Predictions of a model fitted to DFT for materials that may not exist (not first-principles results).

Q: What does ML-r²SCAN give for the interchange of one Gd atom and one Zr atom in Zr₃Gd₄O₁₂ (P-1) (charge: 0)?
A: The site-exchange energy for two neighboring atoms is 0.4 eV.

Task: estimate the ML-r²SCAN result for the interchange of one C atom and one Hf atom in Hf₂CO (R-3m) (charge: 0).
Answer: site-exchange energy for two neighboring atoms 11.8 eV